Surrogate-model predictions

tetragonal ZrO2, Sb(i) migration, q = +3 / estimated r2SCAN meta-GGA / migration barrier: 2.05 eV